Machine-learning estimates, not calculations

Crystal; Functional; Work of separation [J m-2]
film of Mg(10-10) (P63/mmc) on Zn(0001) (P63/mmc); surrogate r2SCAN+rVV10; 1.32
film of Sr3P4(010) (Fdd2) on BaMg2P2(0001) (P-3m1); surrogate r2SCAN+rVV10; 0.71